Estimates, from a fitted model

Columns: ML-estimated bulk modulus B [GPa]; ML-estimated rigidity modulus [GPa]; ML-estimated Debye temperature θ_D [K]; ML-estimated formation enthalpy [eV/at.]; ML-estimated nanoindentation hardness [gigapascals]
Li9YN4: 65, 47, 640, -0.67, 5.8
magnesium iron oxide Mg0.85Fe0.15O: 163, 110, 818, -2.83, 9
AsBaO3: 58, 29, 307, -2.41, 3.6
LiHI2: 10.2, 5.1, 124, -0.73, 0.62
W-Al compound W0.92Al0.08: 306, 140, 357, -0.02, 8
sodium aluminum nitride Na3AlN2 (No. 206): 67, 38, 514, -0.60, 4.8
praseodymium copper germanide PrCuGe (No. 109): 85, 43, 294, -0.69, 3.8
indium arsenate: 88, 45, 395, -1.69, 6.2
Al4H2SINO2 (No. 14): 35.9, 23, 333, -1.57, 3.9
Ti3Si0.59Ge0.41C2: 173, 130, 739, -0.90, 3.6
calcium molybdenum oxide Ca2MoO4: 133, 59, 488, -2.83, 7.7
sodium zinc oxide Na4Zn3O5: 71, 31, 408, -1.69, 3.3
K6Zn3NiF14: 49.6, 24, 354, -2.81, 1.4
PbBiO2F: 53, 23, 196, -1.59, 1.8
Ta-In compound Ta5In2: 168, 68, 241, -0.03, 4.8
cerium vanadium sulfide CeVS4: 57, 23, 274, -1.50, 3.0
Sb6O: 41.5, 21, 184, -0.27, 1.4
LuNi0.66Co0.34Sb: 105, 59, 292, -0.83, 6.7
LiYSi2O6: 102, 57, 588, -3.33, 7.9
Er4H4BrNO6: 88, 43, 345, -2.65, 4.3
S2O5: 9.2, 6.6, 217, -1.18, 1.9
Cr2GeO4: 133, 70, 496, -2.06, 11
Mg2Pd5P2Pb: 117, 40, 223, -0.62, 4.0
barium neodymium silicide BaNd3Si: 34.9, 19, 169, -0.39, 1.6
cesium sodium oxide Cs0.85Na0.15O1.87: 19.9, 6.7, 152, -1.00, 1.5
GaSiAgO4: 81, 26, 332, -2.18, 5.9
Si0.9Al0.1O1.972H0.016: 74, 47, 625, -3.14, 11
zirconium sulfide Zr5S8 (No. 166): 74, 42, 349, -1.84, 4.8
TbCO3F: 115, 48, 436, -2.97, 4.8
osmium phosphide OsP: 263, 120, 376, -0.40, 13
chromium iron selenide CrFeSe4: 58, 36, 283, -0.47, 3.0
barium gadolinium aluminum oxide BaGd2Al2O7: 155, 90, 506, -3.62, 10